Estimates from a network trained on simulations (not simulated directly)

NiP in contact with diamond(001)
functional: ML-r2SCAN with HSE06 band edges
remark: this method failed a lab check
barrier height Φ$_{Bn}$: 4.44 eV